Zr3NiTi3Si2 (P-62m) | ML-r2SCAN | K_0 136 GPa